Estimates from a network trained on simulations for real and hypothetical materials

Within ML-r2SCAN+rVV10, the (110) surface of Na3Mg3Sn5 (space group P-43m) is found to have a surface energy of 0.53 J/m². A (100) slab of Sr3PbHfO7 (space group I4mm) was studied in ML-r²SCAN, where its surface energy equals 0.97 J/m². Yb2Hf6Zr3C13 (space group Pmmm) was studied in ML-r²SCAN, where its plasma frequency equals 2.55 eV. ZnO/Al0.1875Ga0.8125N on ZnO(0001) was studied in ML-HSE06 + SOC (remark: this method failed a lab check), where its electron barrier from the first layer into the second equals 0.51 eV. Within ML-r2SCAN+U, Zn4PoO5 (space group Cm) is found to have a hole mass of 1.54 m_e. Within ML-r²SCAN, a (20-23) slab of NaBiNi2Te2 (space group P6_3/mmc) is found to have a surface energy of 0.47 J/m². Within ML-r²SCAN, LaYPt4Sn4 (space group P4mm) is found to have a plasma frequency of 4.50 eV. Within ML-r²SCAN, the (210) surface of CuFe5N4 (space group Pmm2) is found to have a work function of 4.53 eV.